Calculated results with some random noise added

- zinc-blende GaAs, As_Ga-V_Ga pair: approximate HSE06 (remark: As_Ga–v_Ga(+1) can rearrange into a lower defect; As_Ga–v_Ga can rearrange into a lower defect) transition level above valence band (+1/0) 0.12 eV
- germanium, substitutional C on the Ge site as a nearest neighbour of Bi at a site normally held by Ge: approximate HSE06 transition level above valence band (0/-1) 0.54 eV
- α-quartz SiO2, N-on-O substitution and one Al atom in place of a host Si atom side by side: approximate HSE06 (remark: the host may rearrange around Al_Si–N_O(+2)) location of ε(+2/+1) above the valence band edge 0.92 eV
- HfZrO4 (Pc), substitutional Si on the Hf site in the first coordination shell of F occupying one O site, an ordered alloy: approximate HSE06 (remark: some electrons of F_O–Si_Hf(-2) may be the host's own) (-1/-2) level measured from the valence band maximum 5.24 eV
- c-Si, first-neighbour pair formed by interstitial C and the S_Si substitutional defect: approximate HSE06 (remark: S_Si–C_i(0) can rearrange into a lower defect; S_Si–C_i(0) has rearranged away from the named sites; S_Si–C_i can rearrange into a lower defect) +1/0 ionization level above the VBM 0.22 eV
- bixbyite In2O3, substitutional Mo on the In site with substitutional N on the O site as its nearest neighbour: approximate HSE06 (remark: the host may rearrange around Mo_In–N_O(+4)) E(+4/+2) − E_VBM 0.48 eV
- monoclinic ZrO2 (P21/c), Ca on Zr's site next to a vacancy of O: approximate HSE06 (remark: the host may rearrange around Ca_Zr–v_O(+2); a lower state of Ca_Zr–v_O(+2) may be missing) +2/0 thermodynamic level (from VBM) 1.15 eV
- wurtzite AlN, N_i-N_i pair: approximate HSE06 0/-1 level relative to the VBM 3.34 eV
- hexagonal BN, N substituting for B beside C replacing a B atom: approximate HSE06 +1/0 ionization level above the VBM 2.52 eV
- 4H-SiC (P63mc), As on Si's site next to a vacancy of Si: approximate HSE06 (remark: As_Si–v_Si can rearrange into a lower defect) ε(-1/-2) referenced to the valence band edge 2.72 eV
- hafnon (HfSiO4), V_O defect in the first coordination shell of the Si_Hf substitutional defect: approximate HSE06 energy of the 0/-1 transition above the valence band top 5.06 eV
- monoclinic HfO2 (P21/c), extra, interstitial hydrogen atom paired with a hydrogen atom at an interstitial site: approximate HSE06 +2/0 charge-state transition energy above the VBM 3.59 eV